Surrogate-model predictions

| Compound | Theory | Remark | Work of separation [J/m²] |
|---|---|---|---|
| tetragonal MoB(001) on C49 HfGe2(021) | estimated r²SCAN+rVV10 | - | 2.47 |
| α-V3S(101) on tetragonal Mo5Si3(101) | estimated r²SCAN+rVV10 | - | 4.56 |
| Hf(0001) on SnO(001) (litharge structure) | estimated r²SCAN+rVV10 | this method failed a lab check: a work of adhesion's change between two substrates | 1.55 |
| Al(001)/calcium hexaboride-type LaB6(111) interface | estimated r²SCAN+rVV10 | this method has passed no lab check, and failed one on pairs that react | 1.43 |
| C49 HfGe2(010) on cubic Co2MnSi(110) | estimated r²SCAN+rVV10 | - | 3.39 |
| cubic HfC(100) on face-centered cubic Ac(110) | estimated r²SCAN+rVV10 | - | 1.58 |
| P4/mmm Ba2Nb5O9(001) on R32 Ni3S2(10-11) | estimated r²SCAN+rVV10 | - | 1.66 |
| face-centered cubic Pd(100) on monoclinic Co2Al9(001) | estimated r²SCAN+rVV10 | - | 4.88 |
| α-Al(111) on monoclinic Ti8Se3(001) | estimated r²SCAN+rVV10 | - | 2.53 |
| cubic Co2MnSi(111) on monoclinic La2Si2O7(001) | estimated r²SCAN+rVV10 | this method failed a lab check: work of separation | 1.43 |
| P4/nmm SnO(001) on Pnma La2TiO5(001) | estimated r²SCAN+rVV10 | - | 0.54 |
| cubic YB12(110) on hexagonal Ti(0001) | estimated r²SCAN+rVV10 | - | 6.1 |
| tetragonal SrGa4(112) on cubic ZnTe(100) | estimated r²SCAN+rVV10 | this method failed a lab check: work of separation | 0.9 |
| cubic CoSi2(110) on cubic YMg(100) | estimated r²SCAN+rVV10 | - | 3.3 |
| P-6m2 WC(11-20) on I-42d CuInS2(103) | estimated r²SCAN+rVV10 | this method failed a lab check: work of separation | 2.74 |
| cubic NbN(100) on tetragonal Ti4O5(001) | estimated r²SCAN+rVV10 | - | 1.99 |
| Ti(0001)/ZrO2(101) (tetragonal zirconia type) interface | estimated r²SCAN+rVV10 | this method failed a lab check: a work of adhesion's change between two substrates | 2.89 |
| hexagonal MoTe2(0001) on hexagonal CuScO2(11-22) | estimated r²SCAN+rVV10 | - | 0.45 |
| P63/mmc Mo2GaC(10-12) on P63/mmc Zr(10-10) | estimated r²SCAN+rVV10 | - | 4.46 |
| Fm-3m PbSe(110) on Pn-3m Cu2O(110) | estimated r²SCAN+rVV10 | - | 1.43 |
| cubic ZrRu(100) on cubic MgAg(110) | estimated r²SCAN+rVV10 | - | 3.17 |
| orthorhombic Ca2Sn(001) on orthorhombic Ca2Si(011) | estimated r²SCAN+rVV10 | - | 1.15 |
| orthorhombic Zn2SnO4(101) [spinel (111)] on orthorhombic CaH2(001) | estimated r²SCAN+rVV10 | - | 1.93 |
| hexagonal WC(11-20) on cubic InAs(111)A | estimated r²SCAN+rVV10 | this method failed a lab check: work of separation | 1.95 |
| tetragonal MnPd(001) on orthorhombic FeB(001) | estimated r²SCAN+rVV10 | - | 4.13 |
| cubic ErSb(100) on cubic NiMnSb(110) | estimated r²SCAN+rVV10 | - | 1.51 |
| full-Heusler Co2FeAl(110) on tetragonal Pt3Ge(101) | estimated r²SCAN+rVV10 | - | 3.68 |
| α-GaGeTe(0001) on B1 MgO(100) | estimated r²SCAN+rVV10 | - | 0.29 |
| A15 Nb3Te(111) on fcc Cu(100) | estimated r²SCAN+rVV10 | - | 3.22 |
| Pca21 CoAsS(010) on F-43m AlAs(110) | estimated r²SCAN+rVV10 | - | 1.03 |
| cubic GaAs(111)A on rhombohedral NaLuS2(0001) | estimated r²SCAN+rVV10 | - | 0.59 |
| orthorhombic RuB2(110) on cubic LaRu2(100) | estimated r²SCAN+rVV10 | - | 3.73 |